Machine-learning estimates, not calculations

ML-estimated r2SCAN+rVV10 predicts that the MgAu(100)/Zr3AlN(001) interface has a work of separation (WoS) of 3.07 J m-2.
ML-estimated r2SCAN+rVV10 gives the interface between La(111) and LaOBr(001) (remark: this method failed a lab check: a work of adhesion's change between two substrates) an interfacial cleavage energy of 0.59 J m-2.
ML-estimated r2SCAN+rVV10 predicts that the Co2MnSi(111)/NbSe2(0001) interface has a work of separation (WoS) of 2.03 J m-2.
ML-estimated r2SCAN+rVV10 gives Pm-3m TiIr3(110) on Pm-3n Mo3Ga(110) a work of separation (WoS) of 6.38 J m-2.